Machine-learning estimates, not calculations

We ran ML-predicted HSE06 on Si on O's site next to interstitial F in monoclinic HfO2 (P21/c) and found that its binding energy of the complex (Si_O (q = +1) + F_i (q = -1) ⇌ (Si_O-F_i) (q = 0), positive = bound) is 1.93 eV.
We ran ML-estimated HSE06 on the (O_i–Mo_Ga) defect complex in beta-gallia (C2/m) and found that its binding energy of the complex (neutral defects, positive = bound) is 1.49 eV.